SnBePaO₂ (tin beryllium protactinium oxide) in #107
functional: ML-HSE06
predicted band gap: 0.0 eV

Ba₄InIrO₈ (barium indium iridium oxide) in #65
functional: ML-HSE06
predicted band gap: 1.7 eV

amorphous Ta82Ge18 oxide
functional: ML-r2SCAN+rVV10
remark: a learned potential made the glass
mass density ρ_m: 6.9 g/cc

germanium(IV) selenide in #62, (101) facet
functional: ML-r2SCAN+rVV10
ionization potential (IP): 5.7 eV

P₆N₆O₂₅ in #31
functional: ML-r2SCAN
static relative permittivity: 4.7

amorphous Sr-doped SiO₂ (17 cation % Sr)
functional: ML-HSE06
remark: a learned potential made the glass
predicted bandgap with tail states: 5.5 eV

scandium orthoniobate in #13, Mg substituting for Sc
functional: ML-r2SCAN with HSE06 band edges
remark: further charges may be stable
(0/-) defect level above the top of the valence band: 1.0 eV

amorphous As22Ga13S53Te12
functional: ML-r2SCAN+D3
remark: a learned potential made the glass
predicted band gap (tail states excluded): 1.5 eV

Li₂PdF₅ (lithium palladium fluoride) in #63
functional: ML-r2SCAN
hole effective mass: 1.6 m_0

Ba2CaPd4Sn3 in P-4m2
functional: ML-r2SCAN
free-carrier plasma frequency: 3.4 eV

α-Pa(110) covered by hexagonal BeO(101̄0)
functional: ML-r2SCAN+rVV10
remark: this method failed a lab check
ideal work of separation (W_sep): 1.3 J m-2

Ca₃LaY₂Te₆ (calcium lanthanum yttrium telluride) in #10
functional: ML-HSE06
predicted band gap: 0.0 eV

KNa4LiAlAs3 in P-1, V on Li's site
functional: ML-HSE06
remark: further charges may be stable
(0/-) defect level above the top of the valence band: 1.6 eV

Co2GeF8 in Pca21
functional: ML-r2SCAN+U
shear elastic modulus: 31 GPa

a-Mg₀.₅Al₀.₅S₁.₀₇N₀.₁₂/4H-SiC insulator-semiconductor interface
functional: ML-r2SCAN with hybrid band edges
remark: a learned potential made the glass; this method failed a lab check
electron barrier height: 0.7 eV

non-crystalline SiCN:H (32 at.% Si, 41 at.% C, 7 at.% N and 20 at.% H, ρ = 2.510 g/cm³)
functional: ML-r2SCAN+rVV10
remark: a learned potential made the glass
Young's modulus E: 219 GPa